Surrogate-model predictions

rutile germanium(IV) oxide, Mg–As defect pair (Mg<sub>Ge</sub>–As<sub>Ge</sub>) by ML-predicted HSE06 -> binding energy (positive if they attract) (Fermi level at the valence band's top) 0.26 eV
α-aluminum(III) oxide (R-3c), Li–vacancy defect pair (Li<sub>i</sub>–Vac<sub>Al</sub>) by ML-estimated HSE06 (remark: shallow levels aren't counted) -> transition level above valence band (0/-1) 1.29 eV
monoclinic gallium sesquioxide, vacancy–Nb defect pair (Vac<sub>Ga</sub>–Nb<sub>Ga</sub>) by ML-estimated HSE06 -> binding energy (positive if they attract) (Nb_Ga(+2) + v_Ga(0) → Nb_Ga–v_Ga(+2)) 0.82 eV
3C-carborundum (F-43m), interstitial vanadium next to an Al substitutional on C by estimated HSE06 -> binding energy (positive if they attract) (Al_C(-1) + vanadium_i(+1) → Al_C–vanadium_i(0)) 1.31 eV
diamond-cubic Ge (Fd-3m), Br on Ge's site next to interstitial Be by surrogate HSE06 (remark: shallow levels aren't counted) -> transition level above valence band (+2/+1) 0.16 eV
monoclinic hafnium(IV) oxide (P2<sub>1</sub>/c), Sc–Re defect pair (Sc<sub>Hf</sub>–Re<sub>Hf</sub>) by ML-estimated HSE06 -> binding energy (positive if they attract) (Re_Hf(0) + Sc_Hf(-1) → Re_Hf–Sc_Hf(-1)) 0.05 eV
α-quartz SiO2 (P3221), As on Si's site next to Re on Si's site by surrogate HSE06 -> binding energy (positive if they attract) (As_Si(+1) + Re_Si(+1) → As_Si–Re_Si(+2)) -0.56 eV